# Values estimated by a neural network for materials that may not exist (not simulated directly)

* Hf2O (P312), (11-21) surface: ML-DFT (PBEsol) surface formation energy 1.97 J m⁻²